These calculated values have been blurred a little, so none is exact.

Checked the approximate HSE06 hybrid DFT binding energy (positive if they attract) (Fermi level at mid-gap) for Cd on Ga's site next to interstitial Li in wurtzite GaN (P63mc) and got about -0.10 eV.
What does approximate HSE06 hybrid DFT give for the binding energy (positive if they attract) (v_O(0) + v_O(0) → v_O–v_O(0)) of an oxygen divacancy in ordered Hf0.5Zr0.5O2 (Pc, monoclinic, an ordered alloy)? 0.4 eV.
Our approximate PBE0 estimate of the binding energy (positive if they attract) (O_F(0) + F_i(-1) → O_F–F_i(-1)) for F-site O complexed with interstitial F in alpha-calcium difluoride is about 0.3 eV.
According to approximate HSE06 hybrid DFT, the binding energy (positive if they attract) (Fermi level at mid-gap) for Zn-site In complexed with a H interstitial in wurtzite zinc(II) oxide equals -0.38 eV.
Within the approximate HSE06 hybrid DFT approximation, the binding energy (positive if they attract) (Fermi level at the valence band's top) for Ga-site B complexed with Ga-site Ca in wurtzite gallium(III) nitride takes the value about 0.89 eV.
System: B on Ga's site next to Ga on As's site in zinc-blende GaAs (F-43m) (remark: B_Ga–Ga_As can rearrange into a lower defect); functional: approximate r2SCAN meta-GGA; binding energy (positive if they attract) (B_Ga(0) + Ga_As(+1) → B_Ga–Ga_As(+1)): about 0.54 eV.
[approximate HSE06 hybrid DFT] The binding energy (positive if they attract) (Ga_Al(0) + v_O(0) → Ga_Al–v_O(0)) for Al-site Ga complexed with an O monovacancy in alpha-aluminium oxide (R-3c, rhombohedral) is 1.52 eV.
The binding energy (positive if they attract) (Ga_In(0) + W_In(+3) → Ga_In–W_In(+3)) that approximate PBE0 assigns to Ga on In's site next to W on In's site in bixbyite In2O3 (Ia-3) is 0.15 eV.
Next is La-site Hf complexed with interstitial O in hexagonal lanthanum(III) oxide (P-3m1, trigonal), where approximate HSE06 hybrid DFT puts the binding energy (positive if they attract) (Hf_La(+1) + O_i(-2) → Hf_La–O_i(-1)) at about 1.38 eV.
For Zn-site Li complexed with O-site S in zincite (zinc(II) oxide) (remark: Li_Zn probably holds its hole too weakly here), the approximate r2SCAN meta-GGA binding energy (positive if they attract) (Li_Zn(-1) + S_O(0) → Li_Zn–S_O(-1)) is about 0.09 eV.
The table lists the approximate r2SCAN meta-GGA binding energy (positive if they attract) (Hf_Zr(0) + N_O(-1) → Hf_Zr–N_O(-1)) for Zr-site Hf complexed with O-site N in monoclinic zirconium oxide (P21/c, monoclinic) as 0.06 eV.
Q: What is the approximate PBE0 binding energy (positive if they attract) (H_i(-1) + O_i(-2) → H_i–O_i(-3)) for a H interstitial complexed with interstitial O in ordered Hf0.5Zr0.5O2 (Pc, monoclinic, an ordered alloy)? A: 0.33 eV.
With approximate PBE0, the binding energy (positive if they attract) (S_O(+2) + N_i(+3) → S_O–N_i(+5)) for O-site S complexed with a N interstitial in monoclinic hafnium dioxide (remark: S_O–N_i(+5) can rearrange into a lower defect; S_O–N_i(+5) may not be converged; S_O–N_i can rearrange into a lower defect; N_i can rearrange into a lower defect; a level of S_O–N_i may be missing) is about 0.4 eV.
Property: binding energy (positive if they attract) (La_Hf(+1) + Y_Hf(0) → La_Hf–Y_Hf(+1)); system: Hf-site La complexed with Hf-site Y in hafnium dioxide (Pca21, orthorhombic) (remark: the host may rearrange around La_Hf–Y_Hf(+1); the host may rearrange around La_Hf(+1)); approximate r2SCAN meta-GGA value: 0.4 eV.
With the approximate r2SCAN meta-GGA functional, the binding energy (positive if they attract) (B_Si(-1) + Cl_C(+3) → B_Si–Cl_C(+2)) for Si-site B complexed with C-site Cl in 4H-carborundum (P63mc, hexagonal) works out to 2.78 eV.
